ML-r2SCAN+rVV10 and r2SCAN predicts that C14H15NO (space group Pc) has an electron polaron stabilization energy of 100 meV. ML-r2SCAN meta-GGA gives La4O4Te2S (space group Amm2, #38) an electron polaron stabilization energy of 56 meV. ML-r2SCAN meta-GGA predicts that CaGe4O9 (space group C2) has an electron polaron stabilization energy of 126 meV. ML-r2SCAN meta-GGA gives Li4Zn2P2WS3 (space group P-3m1, #164) an electron polaron stabilization energy of 37 meV. ML-r2SCAN meta-GGA predicts that La2ZnS4 (space group Pnma, #62) has an electron polaron stabilization energy of 86 meV. ML-r2SCAN meta-GGA gives MgZnSe2 (space group Pna2_1, #33) an electron polaron stabilization energy of 20 meV. ML-r2SCAN+rVV10 and r2SCAN gives Cs6InAs3 (space group P21/m) an electron polaron stabilization energy of 12 meV. ML-r2SCAN+rVV10 and r2SCAN gives K3TaSe4 (space group I-43m, #217) an electron polaron stabilization energy of 56 meV. ML-r2SCAN+rVV10 and r2SCAN gives AuInMoS4 (space group P-1, #2) an electron polaron stabilization energy of 20 meV. ML-r2SCAN meta-GGA predicts that K6Ge2O7 (space group P2_1/c, #14) has an electron polaron stabilization energy of 143 meV. ML-r2SCAN meta-GGA predicts that Sr2La2O5 (space group Pnma, #62) has an electron polaron stabilization energy of 162 meV. ML-r2SCAN meta-GGA predicts that half-Heusler LiAlSi has an electron polaron stabilization energy of 6 meV.